ML-r²SCAN+rVV10 with HSE06 band edges gives the NiAl(110)/Pr2O2Se(0001) interface (remark: this method failed a lab check; 4f levels left out) a Schottky barrier to the conduction band of 1.21 eV.
ML-r²SCAN+rVV10 with HSE06 band edges gives the In(110)/BaSnO3(100) interface (remark: this method failed a lab check) a Schottky barrier to the conduction band of -0.38 eV.